Machine-learning estimates, not calculations

surrogate hybrid DFT (HSE06) predicts that Mg on Al's site next to interstitial F in α-Al2O3 [R-3c] has a binding energy (positive if they attract) (Mg_Al(-1) + F_i(0) → Mg_Al–F_i(-1)) of 0.5 eV. ML-estimated hybrid DFT (HSE06) predicts that Sc_Hf–P_Hf in baddeleyite-type HfO2 has a binding energy (positive if they attract) (between neutral defects) of 4.1 eV. surrogate hybrid DFT (HSE06) predicts that Pd_C–Be_Si in 4H-SiC has a binding energy (positive if they attract) (Be_Si(-2) + Pd_C(+1) → Be_Si–Pd_C(-1)) of 2.7 eV.